Rough figures, taken from calculations and perturbed at random

* cubic Y2O3, F_O-H_i complex: approximate HSE06 binding energy of the pair in charge state +2 0.13 eV
* β-Si3N4, Mg substituting for Si with O at an interstitial site as its nearest neighbour: approximate HSE06 (remark: Mg_Si–O_i can rearrange into a lower defect) complex binding energy for total charge -1 0.69 eV
* cubic GaAs, Zn on the Ga sublattice and S on the As sublattice side by side: approximate HSE06 binding energy (positive if they attract) (between neutral defects) 1.74 eV
* α-quartz SiO2, Zr replacing a Si atom next to a K atom at an interstitial site: approximate HSE06 binding energy (positive if they attract) (Fermi level at mid-gap) 0.21 eV
* hexagonal La2O3, first-neighbour pair formed by substitutional Sr on the La site and a vacant La site: approximate HSE06 (remark: the host may rearrange around Sr_La–v_La(0); the host may rearrange around v_La(0)) neutral complex dissociation energy 1.32 eV
* 4H-SiC [P63mc], Ga on Si's site next to vanadium (V, which isn't a vacancy) on Si's site: approximate hybrid DFT (HSE06) association energy (positive if bound) for Ga(Si)⁻¹ + vanadium(Si)⁺¹ ⇌ (Ga(Si)-vanadium(Si))⁰ 0.08 eV
* wurtzite GaN [P63mc], Mg_Ga-F_i pair: approximate HSE06 (remark: Mg_Ga–F_i can rearrange into a lower defect; F_i can rearrange into a lower defect) defect-pair binding energy for Mg_Ga(-1) + F_i(0) → Mg_Ga–F_i(-1) 0.69 eV
* polar orthorhombic HfO2, Al on Hf's site next to La on Hf's site: approximate HSE06 binding energy (positive if they attract) (Al_Hf(-1) + La_Hf(-1) → Al_Hf–La_Hf(-2)) 0.06 eV
* diamond cubic Si, complex of a Ga atom occupying a Si site and a Cr_i interstitial: approximate HSE06 binding energy with pair and constituents neutral 1.94 eV
* ZrSiO4 [I41/amd], V_O-H_i pair: approximate HSE06 binding energy of the pair in charge state -1 0.56 eV
* HfSiO4 [I41/amd], La_Hf-Y_Hf complex: approximate HSE06 binding energy (attraction positive) for La_Hf(0) + Y_Hf(-1) → La_Hf–Y_Hf(-1) -0.34 eV
* Hf0.5Zr0.5O2 in hafnia's polar orthorhombic form, with Hf and Zr in alternate (001) planes, complex of the Ti-on-Hf substitution and Sc occupying one Hf site at nearest-neighbour separation: approximate HSE06 (remark: the host may rearrange around Sc_Hf–Ti_Hf(+2); the host may rearrange around Sc_Hf(+1); the host may rearrange around Ti_Hf(+2)) binding energy at E_F = the host's own trapped hole's level -0.39 eV
* C [Fd-3m], Al on C's site next to interstitial C: approximate HSE06 (remark: Al_C–C_i(+3) has rearranged away from the named sites; Al_C–C_i(+3) may not be converged) energy gain upon Al_C(+1) + C_i(+1) + h⁺ → Al_C–C_i(+3) 4.88 eV
* baddeleyite (ZrO2), C_O-C_O complex: approximate HSE06 (remark: C_O–C_O(+8) has rearranged away from the named sites; C_O–C_O(+8) may not be converged; C_O(+6) may not be converged; a level of C_O–C_O may be missing) binding energy (positive if they attract) (Fermi level at the host's own trapped hole's level) -10.06 eV
* tetragonal rutile SnO2, In on Sn's site next to N on O's site: approximate HSE06 complex binding energy for total charge -1 -0.55 eV
* bulk hexagonal BN, first-neighbour pair formed by the B vacancy and the O_N substitutional defect: approximate HSE06 (remark: v_B(-3) may not be converged; v_B can rearrange into a lower defect) fixed-charge binding energy (q = -2) 5.73 eV